{"compound": "Cu(100)/1L-SnS2 contact", "method": "ML-r2SCAN+rVV10", "work of separation without relaxation [J m-2]": 3.89}
{"compound": "Fe(110)/1L-phosphorene contact", "method": "ML-r2SCAN+rVV10", "work of separation without relaxation [J m-2]": 3.87}
{"compound": "monolayer WSi2N4 on PtTe2", "method": "ML-r2SCAN+rVV10", "work of separation without relaxation [J m-2]": 0.28}
{"compound": "Tl(0001)/1L-PdS2 contact", "method": "ML-r2SCAN+rVV10", "work of separation without relaxation [J m-2]": 0.52}